Machine-learning estimates for real and hypothetical materials (not first-principles results)

ML-r2SCAN run on BiSmAsO in Cm, no. 8 finished: elastic constant (C66) = 28.2 GPa
ML-r2SCAN run on ScNbIr2Sb2 in Pmn21 finished: elastic constant (C66) = 70.6 GPa